Rh3Co4Nb2Sc4Ca4 [Cm, No. 8]
functional: ML-r2SCAN
remark: probably metallic, and in good metals electrons carry most of the heat
glass limit of κ_lat: 0.710 W m⁻¹ K⁻¹

BiYSr [I4/mmm, No. 139]
functional: ML-r2SCAN+rVV10
remark: probably metallic, and in good metals electrons carry most of the heat
glass limit of κ_lat: 0.393 W m⁻¹ K⁻¹

VMoHg6O8 [P4/mmm, No. 123]
functional: ML-r2SCAN+U
remark: probably metallic, and in good metals electrons carry most of the heat
glass limit of κ_lat: 0.463 W m⁻¹ K⁻¹

Al2ZnCo5 [Cmmm, No. 65]
functional: ML-r2SCAN
remark: probably metallic, and in good metals electrons carry most of the heat
glass limit of κ_lat: 1.48 W m⁻¹ K⁻¹

Fe18NbZrHfPr2 [C2, No. 5]
functional: ML-r2SCAN
remark: probably metallic, and in good metals electrons carry most of the heat
glass limit of κ_lat: 0.99 W m⁻¹ K⁻¹

Au2PdSc6 [P-62m, No. 189]
functional: ML-r2SCAN
remark: probably metallic, and in good metals electrons carry most of the heat
glass limit of κ_lat: 0.571 W m⁻¹ K⁻¹

Ni3Tb2B6 [Cmmm, No. 65]
functional: ML-r2SCAN
remark: probably metallic, and in good metals electrons carry most of the heat
glass limit of κ_lat: 1.80 W m⁻¹ K⁻¹

SrPtSn3 [I4mm]
functional: ML-r2SCAN
remark: probably metallic, and in good metals electrons carry most of the heat
glass limit of κ_lat: 0.427 W m⁻¹ K⁻¹

U2RuPt3Si4 [P-4m2]
functional: ML-r2SCAN
remark: probably metallic, and in good metals electrons carry most of the heat
glass limit of κ_lat: 0.83 W m⁻¹ K⁻¹

ordered Mg0.5Zn0.5GeAs2 [I-4, No. 82]
functional: ML-r2SCAN
glass limit of κ_lat: 0.697 W m⁻¹ K⁻¹

Al6Cr3Sb3Rh2S21 [P2_1/m, No. 11]
functional: ML-r2SCAN+rVV10
glass limit of κ_lat: 0.814 W m⁻¹ K⁻¹

Pd2V5Ti [P-4m2, No. 115]
functional: ML-r2SCAN
remark: probably metallic, and in good metals electrons carry most of the heat
glass limit of κ_lat: 1.22 W m⁻¹ K⁻¹